These calculated values have been blurred a little, so none is exact

GaAs (gallium(III) arsenide), Vac_{As}-Vac_{Ga} complex / approximate HSE06 (remark: v_As can rearrange into a lower defect; v_Ga can rearrange into a lower defect) / binding energy of the complex ((Vac_{As}–Vac_{Ga})²⁻ from Vac_{As}¹⁺ + Vac_{Ga}³⁻, isolated defects minus complex): 2.13 eV
ordered Hf₀.₅Zr₀.₅O₂ in No. 7, Al_{Zr}-Ta_{Hf} complex, ordered arrangement of the alloy atoms / approximate HSE06 (remark: some electrons of Al_Zr–Ta_Hf(-3) may be the host's own; some electrons of Al_Zr–Ta_Hf(-4) may be the host's own) / charge-state transition level (4-/3-) referenced to the VBM: 5.07 eV
α-aluminum oxide, Ge_{Al}-Hf_{Al} complex / approximate HSE06 / binding energy of the complex ((Ge_{Al}–Hf_{Al})⁰ from Ge_{Al}¹⁻ + Hf_{Al}¹⁺, isolated defects minus complex): 1.72 eV
monoclinic hafnia in No. 14, Lu_{Hf}-Y_{Hf} complex / approximate HSE06 (remark: the host may rearrange around Lu_Hf–Y_Hf(+1); the host may rearrange around Y_Hf(+1)) / binding energy of the complex ((Lu_{Hf}–Y_{Hf})¹⁺ from Lu_{Hf}⁰ + Y_{Hf}¹⁺, isolated defects minus complex): 0.85 eV
4H-silicon carbide, P_{C}-Fᵢ complex / approximate HSE06 / binding energy of the complex ((P_{C}–Fᵢ)⁰ from P_{C}¹⁺ + Fᵢ¹⁻, isolated defects minus complex): 1.19 eV
GaN (gallium(III) nitride), Sc_{Ga}-Gaᵢ complex / approximate HSE06 (remark: Sc_Ga–Ga_i(+1) has rearranged away from the named sites) / binding energy of the complex ((Sc_{Ga}–Gaᵢ)¹⁺ from Sc_{Ga}⁰ + Gaᵢ¹⁺, isolated defects minus complex): 0.18 eV
MgO (magnesia), Vac_{Mg}-Vac_{O} complex / approximate HSE06 / binding energy of the complex ((Vac_{Mg}–Vac_{O})¹⁺ from Vac_{Mg}¹⁻ + Vac_{O}²⁺, isolated defects minus complex): 2.01 eV